Estimates, from a fitted model

ML-estimated thermal conductivity [W m⁻¹ K⁻¹]
I-42d AgScTe2 | 1.11
CaCeN2 | 8.1
Mg3Ga2Si3O12 | 3.99
LiBrO3 | 1.43
Ge0.95Sn0.05Se | 1.24
BeSiO3 | 16.9
SrFPb0.85Ba0.15BiS3 | 0.78
KBaF3 | 2.42
LiRuSb | 10.8
thallium triiodide (TlI3) | 0.444
KV2HRu2O9 | 2.67
ZnS0.97Te0.03 | 10.8
InAgAs2O7 | 2.90
P-62m Ho6CoTe2 | 1.74
TiAsSe3 | 1.48
Cd6Re9Sb4P21 | 4.02
PrSn3HS4 | 0.85
P2_1/c LiYGeO4 | 4.30
P-3m1 K3Bi2I6F3 | 0.359
LaMg3As3 | 3.24
Ti2.944Al0.9462Ga0.0498Si0.06 | 7.0
Sr0.5Ce0.5B6 | 19.9
Li3SnP7 | 2.93
Ca0.9538Sr0.0502Mg0.982Fe0.011Mn0.003C2O6 | 5.2